Estimates, from a fitted model

Columns: ML-estimated E_g [electronvolts]; ML-estimated characteristic Debye temperature [K]
K2In2GeSe6 is 2.30, 164
La0.73Y1.27O3 (lanthanum yttrium oxide) is 5.42, 432
Lu0.95Ce0.05PO4 is 8.51, 494
SrMgGeSe4 (Fdd2) is 2.41, 228
Na2Si0.6Ge1.4Hg3S8 is 2.75, 189
CrHg(GeN2)2 is 1.73, 417
Te2As2O9 is 3.93, 327
Rb2ZnInF7 (rubidium zinc indium fluoride) (Pnma) is 6.72, 293
Ge0.08Pb0.92Se is 0.23, 169
AlK(WO4)2 is 4.80, 315
Ce2Te6.4Se0.6Br2O17 is 3.02, 250
Ga2Se0.91Te2.09 is 1.26, 208
Sr2V6O17 (strontium vanadium oxide) is 1.84, 405
Cs3Sb1.61Bi0.39Cl9 is 2.84, 150
Li2Ca3(SeO3)4 is 5.19, 342
Ge0.97Si0.03O2 is 4.91, 443
K2Tb2In2W4O19 is 3.95, 329
Y2(GeS3)3 is 2.76, 273
IrHV2O7 is 1.54, 352
NaAlGe3Se8 is 2.43, 196
K3CCl7 is 5.42, 186
In2.5Nd0.5CrO6 is 2.57, 451
Cs2SmYb7S13 is 2.27, 233
Fe2Ag2Bi2Br8O3 is 1.77, 145